Crystal & Symmetry & Theory & Result \\
\hline
SrCuLaTe2Se & Cmcm & ML-r²SCAN and r²SCAN+rVV10 & static dielectric constant ε_0 15.1 \\
Hf5Cr3SnW3O26 & P1 & ML-r²SCAN+rVV10 & ΔH_f -2.86 eV atom⁻¹ \\